# A fitted model's guesses for real and hypothetical materials (not simulated directly)

Compound	Symmetry	Theory	Remark	Result
Zn2HfPt2Sr	P4/mmm	ML-r2SCAN meta-GGA	-	bulk resistivity at room temperature 23 μΩ-cm
rhombohedral Cd4Cu6Ge3Te7Se6	R3m	ML-HSE06 hybrid DFT	-	predicted bandgap 0.6 eV
Sn(100) on a Si-terminated 312 MAX-type Ti3SiC2(0001) substrate	-	ML-r2SCAN+rVV10	this method failed a lab check	W_sep 1.5 J/m2
orthorhombic Ni19FeO20	Pba2	ML-r2SCAN+U	-	shear modulus μ 100 GPa